Machine-learning estimates for materials that may not exist:

| formula | symmetry | functional | electron effective mass m* [m₀] |
|---|---|---|---|
| Cs3K6Na4SnAs5 | P1 | ML-r2SCAN+rVV10 | 0.32 |
| ZnGa2Se2S2 | P2_1 | ML-r2SCAN+rVV10 | 0.216 |
| Tb3CrO6 | R-3 | ML-r2SCAN+rVV10 | 4.0 |
| Na3LiZnTeO6 | C2 | ML-DFT (r2SCAN) | 0.44 |
| potassium rubidium cadmium hydride (K2RbCdH5) | I4/mcm | ML-DFT (r2SCAN) | 0.68 |
| barium gold fluoride (BaAuF6) | P-1 | ML-DFT (r2SCAN) | 15.2 |
| C10H14N2O2Te | P1 | ML-r2SCAN+rVV10 | 4.4 |
| KRbZr3MnS8 | P1 | ML-r2SCAN+rVV10 | 1.40 |
| SrP4O11 | P2_1/c | ML-DFT (r2SCAN) | 0.57 |
| Zn3BeSi2O8 | C2 | ML-DFT (r2SCAN) | 0.42 |
| barium strontium erbium oxide (Ba6Sr3Er4O20) | P-1 | ML-DFT (r2SCAN) | 1.29 |
| Li2Cd3SeO8 | C2/m | ML-r2SCAN+U | 0.47 |
| Sr2Mg4Co3Si6O21 | C2/c | ML-r2SCAN+U | 35 |
| silver copper aluminum arsenide (AgCuAl2As4) | I-4 | ML-r2SCAN+rVV10 | 0.233 |
| SrLaCaTaO6 | Pc | ML-DFT (r2SCAN) | 1.98 |
| gallium indium telluride (GaInTe3) | P2/m | ML-r2SCAN+rVV10 | 0.37 |